# Estimates from a network trained on simulations for known or invented materials

ML-HSE06 hybrid DFT run on LiCrHfS4 in Imma finished: electronic part of the polarisability (αel) = 21.0 Å³ per formula unit
ML-r²SCAN+rVV10 run on rhombohedral KYS2(10-14) deposited on hexagonal Co(10-10) finished: d_min (film–substrate) = 2.29 angstrom
ML-r²SCAN+rVV10 with HSE06 band edges run on monoclinic LaNbO4(010)/orthorhombic MgSiN2(010) heterointerface finished: conduction band lineup (LaNbO4 measured from MgSiN2) = -1.82 eV
ML-r2SCAN meta-GGA run on Ac2Se3 in Pnma finished: stiffness coefficient c44 = 32.4 GPa
ML-r²SCAN+rVV10 run on AgNb2Se4 in P2/c finished: mass density = 6.83 g cm⁻³
ML-r2SCAN meta-GGA run on ZnV2O6(010) surface in Pbcn finished: height of occupied surface states above the valence-band maximum (VBM) = 0.238 eV
ML-r2SCAN meta-GGA run on Sr2HfZn2In9Co in Pm-3 finished: stiffness coefficient c12 = 34 GPa
ML-r2SCAN meta-GGA run on MgCu2SeO6 in C2/c finished: stiffness coefficient c12 = 90 GPa